Surrogate-model predictions for known or invented materials (not first-principles results).

Calculations on Mg2Hg intermetallic (Pnma) with ML-r2SCAN yield a plasma frequency of 6.14 eV.